ML estimates for possibly hypothetical materials:

| Compound | Symmetry | System | Functional | Migration energy barrier [eV] |
|---|---|---|---|---|
| La4Zn3O9 | P21/c | Zn migration by the vacancy mechanism, charge: 3, path: the easiest | ML-r2SCAN+U on a learned potential's paths | 1.65 |
| Ca₂O₆UZn | C2, monoclinic | interstitial Zn diffusion, ion charge: 2, path: the easiest | ML-r2SCAN on a learned potential's paths | 0.40 |
| ordered MgTe₀.₇₅Se₀.₂₅ | P4̄3m, cubic | interstitial Se diffusion, path: the easiest | ML-r2SCAN+rVV10 on a learned potential's paths | 0.60 |
| O₉ScTa₃ | C2/c, monoclinic | Sc vacancy (V_Sc) diffusion, ion charge: 3, path: the easiest | ML-HSE06 on a learned potential's paths | 2.29 |
| CaIrH3 | Cmcm | Ir migration by the vacancy mechanism, path: the easiest | ML-r2SCAN on a learned potential's paths | 2.59 |
| ClPSi₃ | P2₁/m, monoclinic | Cl vacancy (V_Cl) diffusion, ion charge: -1, path: the easiest | ML-r2SCAN+rVV10 on a learned potential's paths | 1.13 |
| Ge₉Sc₅Zr₁₀ | P6₃/mcm, hexagonal | Zr vacancy (V_Zr) diffusion, path: the easiest | ML-r2SCAN on a learned potential's paths | 1.87 |
| CoH₆C₄O₆ | P2₁/c, monoclinic | H vacancy (V_H) diffusion, ion charge: 2, path: the easiest | ML-HSE06 on a learned potential's paths | 0.73 |